Predictions of a model fitted to DFT for possibly hypothetical materials

With ML-r2SCAN, we obtain for the Ba–Ca antisite pair in Ba3Ca2Si2N6 (C2/c) (charge: 0) an energy to exchange two nearby atoms of 1.05 eV.
With ML-r2SCAN+U, we obtain for the Si–Ni antisite pair in Ni2SiO4 spinel (charge: 0) an energy to exchange two nearby atoms of 4.47 eV.
Calculations on Ni and O on each other's sites in InNi2O2 (R32) (charge: 0) with ML-r2SCAN yield an energy to exchange two nearby atoms of 4.03 eV.
With ML-r2SCAN, we obtain for the Bi–Pd antisite pair in Bi2Pd3S6 (P-3m1) (charge: 0) an energy to exchange two nearby atoms of 1.20 eV.
With ML-r2SCAN, we obtain for the Ir–Ga antisite pair in Mn2IrGa (Imm2) (charge: 0) an energy to exchange two nearby atoms of 0.85 eV.
Calculations on Nb and Si on each other's sites in Nb5Si3 (I4/mcm) (charge: 0) with ML-r2SCAN yield an energy to exchange two nearby atoms of 4.06 eV.
Calculations on the Ta–O antisite pair in TaO7 (P4/mmm) (charge: 0) with ML-r2SCAN yield an energy to exchange two nearby atoms of 4.62 eV.
With ML-r2SCAN, we obtain for the Na–Nb antisite pair in NaHo2NbN4 (P1) (charge: 0) an energy to exchange two nearby atoms of 2.46 eV.
Calculations on Al and Sr on each other's sites in SrAl (P213) (charge: 0) with ML-r2SCAN yield an energy to exchange two nearby atoms of 2.79 eV.
Calculations on the Ba–Lu antisite pair in Ba3Lu2O6 (Cmce) (charge: 0) with ML-r2SCAN+U yield an energy to exchange two nearby atoms of 2.10 eV.
Calculations on the Ge–Mn antisite pair in SrLiMn2Ge3 (P2_1/m) (charge: 0) with ML-r2SCAN yield an energy to exchange two nearby atoms of 1.59 eV.
Calculations on the Ti–V antisite pair in Ti2V4O9 (P-3c1) (charge: 0) with ML-r2SCAN yield an energy to exchange two nearby atoms of 0.33 eV.